ML-DD-RSH-CAM predicts that F on Te's site in InGeTe3 [P-31m] (remark: further charges may be stable) has an E_CBM - E(+/0) of 0.04 eV.

ML-r2SCAN with HSE06 band edges gives an Al atom occupying a Mg lattice site in ordered Mg0.25Zn0.75Se [P-43m, cubic] (remark: further charges may be stable) an E_CBM - E(+/0) of 0.01 eV.